Values estimated by a neural network for materials that may not exist (not simulated directly).

## MgBe2Cd2Se5 in I-4m2, V(Mg)[0] center, Mg-rich conditions
ML-r2SCAN+rVV10 results
formation energy before relaxation: 5.2 eV

## Cu2In3 in P-3m1, V(In)[0] center, In-rich conditions
ML-r2SCAN results
formation energy before relaxation: 0.98 eV

## Mg4TeSe3 in P-43m, V(Mg)[0] center, Mg-rich conditions
ML-r2SCAN+rVV10 results
formation energy before relaxation: 5.11 eV

## SmGd3Zr4O14 in P1, V(Zr)[0] center, Zr-rich conditions
ML-r2SCAN results
formation energy before relaxation: 18.9 eV

## MoP in Fm-3m, V(P)[0] center, P-rich conditions
ML-r2SCAN results
formation energy before relaxation: 2.98 eV

## MnSi2B4Ru6 in C2/m, V(Ru)[0] center, Ru-rich conditions
ML-r2SCAN results
formation energy before relaxation: 2.55 eV

## Eu2CuH6 in Fm-3m, V(Cu)[0] center, Cu-rich conditions
ML-r2SCAN results
formation energy before relaxation: 1.88 eV

## Zr3NpCrFe2Sn2 in P-3, neutral Sn vacancy, Sn-rich
ML-r2SCAN results
formation energy before relaxation: 3.68 eV

## MgAl(BO3)F2 in P-62c, V(Mg)[0] center, Mg-rich conditions
ML-r2SCAN results
formation energy before relaxation: 12.0 eV

## MgAl2S4 in Fddd, V(Al)[0] center, Al-rich conditions
ML-r2SCAN results
formation energy before relaxation: 6.7 eV

## In5Cu2Bi3Pd10 in Fm-3m, neutral Bi vacancy, Bi-rich
ML-r2SCAN results
formation energy before relaxation: 1.52 eV

## CoPPo in P213, V(Co)[0] center, Co-rich conditions
ML-r2SCAN results
formation energy before relaxation: 2.05 eV

## LaMg in Pm-3m, V(Mg)[0] center, Mg-rich conditions
ML-r2SCAN results
formation energy before relaxation: 1.34 eV

## LaCu2 in Imma, V(La)[0] center, La-rich conditions
ML-r2SCAN results
formation energy before relaxation: 2.79 eV

## CePd2Si2 in P21/m, V(Ce)[0] center, Ce-rich conditions
ML-r2SCAN results
formation energy before relaxation: 4.42 eV

## CaIrAg5 in P4/mmm, V(Ir)[0] center, Ir-rich conditions
ML-r2SCAN results
formation energy before relaxation: 0.67 eV

## TaAu in P4/nmm, V(Ta)[0] center, Ta-rich conditions
ML-r2SCAN results
formation energy before relaxation: 2.46 eV

## CsVWO6 in Ima2, v(O)[0] center, O-rich conditions
ML-r2SCAN results
formation energy before relaxation: 5.12 eV

## V8Ge in P42/mnm, v(V)[0] center, V-rich conditions
ML-r2SCAN results
formation energy before relaxation: 2.20 eV

## Zn8TeS7 in F-43m, V(Zn)[0] center, Zn-rich conditions
ML-r2SCAN results
formation energy before relaxation: 3.80 eV

## BiIn2Fe(BO3)4 in C2, V(Fe)[0] center, Fe-rich conditions
ML-r2SCAN results
formation energy before relaxation: 9.5 eV

## Pb5Nb4O15 in P-3c1, neutral Nb vacancy, Nb-rich
ML-r2SCAN results
formation energy before relaxation: 19.0 eV

## Cu2CSe3 in Cmc21, V(Cu)[0] center, Cu-rich conditions
ML-r2SCAN results
formation energy before relaxation: 0.474 eV

## TcW3S7O in P-6m2, V(W)[0] center, W-rich conditions
ML-r2SCAN+rVV10 results
formation energy before relaxation: 6.6 eV